Estimated by a model fitted to DFT

Pt(100) deposited on In(001) was studied in surrogate r2SCAN+rVV10, where its work of interfacial separation equals 3.78 J m-2.